Estimated by a model fitted to DFT

α-Al2O3, interstitial Te atoms [+4]; ML-r2SCAN; energy barrier for diffusion (excluding formation): 3.78 eV
β-Si3N4, Se_i in the 0 charge state; ML-r2SCAN; activation energy for migration: 0.3 eV
bixbyite In2O3, Mn on interstitial sites with charge 0; ML-r2SCAN; migration barrier: 0.62 eV
monoclinic HfO2, +1 state of Br on the O site paired with a O vacancy; estimated r2SCAN; long-range migration barrier: 3.19 eV
ZnSe, Cr_int with charge +1, zinc-blende; ML-HSE06; migration barrier: 0.47 eV
BN in F-43m, La_B–V_B complex carrying total charge -3, zinc-blende; ML-estimated HSE06; migration barrier: 4.11 eV
monoclinic ZrO2, Sb_int, q = +3; estimated r2SCAN; migration barrier: 2.41 eV
Ge, vacancy-mediated Cu_Ge (V_Ge partner), q = 0, diamond-cubic; estimated HSE06; activation energy for migration: 0.83 eV
GaAs in F-43m, O on interstitial sites [-2], zinc-blende; ML-predicted r2SCAN; diffusion barrier: 1.76 eV
rhombohedral LaAlO3, In(i)^+1; ML-estimated r2SCAN; rate-limiting migration barrier: 1.02 eV
ZnO, mobile interstitial Ag in charge state +2, wurtzite; ML-predicted r2SCAN; migration barrier: 0.58 eV
ZnTe, Cu on the Zn site paired with a Zn vacancy carrying total charge -3, zinc-blende; ML-estimated r2SCAN; energy barrier for diffusion (excluding formation): 1.3 eV
TiC in Fm-3m, P_Ti-V_Ti pair, rock-salt; ML-predicted r2SCAN; long-range migration barrier: 4.88 eV
Y2O3 in Ia-3, interstitial Ar diffusion, bixbyite, charge 0; ML-estimated r2SCAN; diffusion barrier: 1.43 eV
TiO2 in I41/amd, interstitial Mn diffusion, anatase, charge +2; ML-estimated HSE06; diffusion barrier: 0.89 eV
4H-SiC, mobile interstitial Zn with charge +1; ML-predicted r2SCAN; diffusion barrier: 1.13 eV
CaF2, Ge substituting Ca and migrating via a Ca vacancy carrying total charge 0, fluorite-type; ML-predicted r2SCAN; migration enthalpy: 1.94 eV
MgO in Fm-3m, Sb_Mg–V_Mg complex in the +1 charge state, rock-salt; surrogate r2SCAN; activation energy for migration: 3.46 eV
CdTe, Be atom at an interstitial site in charge state +2, zinc-blende; estimated r2SCAN; migration barrier: 0.72 eV
zinc-blende GaP, +3 state of interstitial As atoms; ML-predicted r2SCAN; long-range migration barrier: 1.47 eV
Si, As_Si + V_Si complex [+2], diamond-cubic; estimated r2SCAN; energy barrier for diffusion (excluding formation): 1.5 eV
TiSi2 in Fddd, Re migration by the vacancy mechanism, C54, on Si's site, paired with a vacancy of Si; ML-estimated r2SCAN; kinetic barrier to long-range diffusion: 1.77 eV
AlAs, Pd(i) with charge 0, zinc-blende; ML-r2SCAN; kinetic barrier to long-range diffusion: 0.41 eV
ZnS, N_int in the 0 charge state, zinc-blende; ML-estimated HSE06; energy barrier for diffusion (excluding formation): 1.62 eV